Estimated by a model fitted to DFT

Crystal	Case	Method	Result
polar orthorhombic HfO2	mobile interstitial W carrying total charge 0	surrogate HSE06	activation energy for migration 2.22 eV
litharge-type SnO	In occupying one Sn site and one Sb atom in place of a host Sn atom side by side	estimated HSE06	binding energy of the pair in charge state 0 0.24 eV